Surrogate-model predictions

When Ge on Zn's site next to interstitial Li in zinc-blende ZnS (F-43m) is calculated with ML-estimated HSE06 hybrid DFT, the binding energy Eb for EF at midgap (> 0 is attractive) is 0.24 eV.

When the complex formed by Al replacing In and C at an interstitial site in bixbyite indium oxide is calculated with ML-predicted HSE06 hybrid DFT, the binding energy Eb for neutral defects (> 0 is attractive) is 0.72 eV.

We ran ML-predicted HSE06 hybrid DFT on diffusion of the Te_O-V_O complex in titanium dioxide (P4₂/mnm) (rutile, net charge 0) and found that its migration barrier is 3.07 eV.

When the complex formed by Nb replacing Hf and Ti replacing Hf in monoclinic hafnium oxide is calculated with surrogate HSE06 hybrid DFT, the binding energy Eb for neutral defects (> 0 is attractive) is 0.35 eV.

We ran ML-predicted HSE06 hybrid DFT on Be on Al's site next to Fe on Al's site in wurtzite AlN (P63mc) and found that its binding energy Eb for Be_Al′ + Fe_Al′ → (Be_Al–Fe_Al)′′ (> 0 is attractive) is -0.43 eV.

We ran ML-predicted r2SCAN meta-GGA on Cu migration by the vacancy mechanism in ZrN (Fm-3m) (rock-salt, on N's site, paired with a vacancy of N) and found that its migration barrier is 4.15 eV.

We ran ML-predicted HSE06 hybrid DFT on the complex formed by a N monovacancy and H at an interstitial site in disilicon dinitride oxide (Cmc2₁) and found that its binding energy Eb for EF at the CBM (> 0 is attractive) is -0.07 eV.

When diffusion of the Lu_Zr-V_Zr complex in zirconia (P2₁/c) (monoclinic, net charge -5) is calculated with surrogate r2SCAN meta-GGA, the migration barrier is 2.62 eV.

When the complex formed by Ga replacing Hf and Zn replacing Hf in HZO (Pc) (an ordered alloy) is calculated with ML-HSE06 hybrid DFT (remark: shallow levels aren't counted), the ε(0/1-) − Ev is 1.08 eV.

We ran ML-HSE06 hybrid DFT on the complex formed by Mn at an interstitial site and O at an interstitial site in 4H-silicon carbide and found that its binding energy Eb for Mnᵢ• + Oᵢ× → (Mnᵢ–Oᵢ)• (> 0 is attractive) is 1.69 eV.

When Ba on Sn's site next to Ta on Sn's site in rutile SnO2 (P42/mnm) is calculated with surrogate HSE06 hybrid DFT, the binding energy Eb for EF at the VBM (> 0 is attractive) is 0.12 eV.

When As on Ga's site next to As on N's site in wurtzite GaN (P63mc) is calculated with ML-HSE06 hybrid DFT, the binding energy Eb for neutral defects (> 0 is attractive) is 0.79 eV.

We ran ML-predicted HSE06 hybrid DFT on the complex formed by Al replacing Zn and Li at an interstitial site in wurtzite zinc oxide (P6₃mc) and found that its binding energy Eb for EF at midgap (> 0 is attractive) is -0.59 eV.

We ran estimated r2SCAN meta-GGA on I migration by the interstitial mechanism in SiO2 (P3221) (α-quartz, charge -1) and found that its migration barrier is 0.37 eV.

When the complex formed by Ga replacing In and Cr at an interstitial site in zinc-blende indium phosphide is calculated with ML-predicted HSE06 hybrid DFT (remark: shallow levels aren't counted), the ε(2+/1+) − Ev is 0.43 eV.

We ran estimated HSE06 hybrid DFT on the complex formed by Sc replacing Ga and Sr replacing In in IGZO (P2/m) (an ordered alloy) (remark: shallow levels aren't counted) and found that its ε(1+/0) − Ev is 0.25 eV.

When Mg on Sc's site next to Zn on Sc's site in cubic Sc2O3 (Ia-3) is calculated with ML-estimated HSE06 hybrid DFT (remark: shallow levels aren't counted), the Ec − ε(1+/0) is 4.97 eV.

We ran estimated HSE06 hybrid DFT on Ga on As's site next to interstitial Cl in zinc-blende GaAs (F-43m) and found that its binding energy Eb for EF at the VBM (> 0 is attractive) is 0.95 eV.

When the complex formed by W replacing B and Na at an interstitial site in h-boron nitride (P6₃/mmc) is calculated with ML-HSE06 hybrid DFT (remark: shallow levels aren't counted), the ε(1+/0) − Ev is 3.24 eV.

We ran ML-estimated r2SCAN meta-GGA on C migration by the interstitial mechanism in ZnTe (F-43m) (zinc-blende, charge -1) and found that its migration barrier is 0.61 eV.

We ran ML-r2SCAN meta-GGA on Cr migration by the interstitial mechanism in Si (Fd-3m) (diamond-cubic, charge +1) and found that its migration barrier is 0.73 eV.

When the complex formed by a Be monovacancy and Cr at an interstitial site in bromellite (beryllium oxide) is calculated with ML-predicted HSE06 hybrid DFT, the binding energy Eb for V_Be′ + Crᵢ••• → (V_Be–Crᵢ)•• (> 0 is attractive) is 4.7 eV.

When the complex formed by Li replacing Al and C at an interstitial site in α-alumina is calculated with ML-predicted HSE06 hybrid DFT, the binding energy Eb for Li_Al′′ + Cᵢ× → (Li_Al–Cᵢ)′′ (> 0 is attractive) is 0.61 eV.

We ran surrogate HSE06 hybrid DFT on the complex formed by C replacing La and Ti replacing La in hexagonal lanthanum oxide (P3̄m1) and found that its binding energy Eb for C_La′′′′′ + Ti_La′ → (C_La–Ti_La)′′′′′′ (> 0 is attractive) is 0.42 eV.

When migration of the N interstitial in cuprous oxide (Pn3̄m) (cuprite, singly negative) is calculated with ML-r2SCAN meta-GGA, the migration barrier is 1.08 eV.

When migration of the N interstitial in lithium tantalate (R3c) (rhombohedral, singly negative) is calculated with estimated HSE06 hybrid DFT, the migration barrier is 1.07 eV.

We ran ML-predicted r2SCAN meta-GGA on Sb migration by the interstitial mechanism in GeO2 (P42/mnm) (rutile, charge +3) and found that its migration barrier is 1.94 eV.

When Br migration by the vacancy mechanism in ZnSe (F-43m) (zinc-blende, on Se's site, paired with a vacancy of Se, charge +1) is calculated with estimated r2SCAN meta-GGA, the migration barrier is 2.21 eV.

We ran ML-predicted HSE06 hybrid DFT on the complex formed by S at a substitutional site and K at an interstitial site in diamond-cubic germanium (remark: shallow levels aren't counted) and found that its ε(1+/0) − Ev is 0.74 eV.

When migration of the N interstitial in yttrium fluoride (Pnma) (orthorhombic, triply positive) is calculated with ML-predicted r2SCAN meta-GGA, the migration barrier is 1.01 eV.

We ran ML-HSE06 hybrid DFT on the complex formed by As replacing O and Hf replacing Sr in antiferrodistortive strontium titanate and found that its binding energy Eb for As_O• + Hf_Sr•• → (As_O–Hf_Sr)••• (> 0 is attractive) is 0.53 eV.

When the complex formed by C at an interstitial site and Cu at an interstitial site in zinc-blende SiGe (an ordered alloy) is calculated with surrogate HSE06 hybrid DFT, the binding energy Eb for Cᵢ′′ + Cuᵢ• → (Cᵢ–Cuᵢ)′ (> 0 is attractive) is 1.57 eV.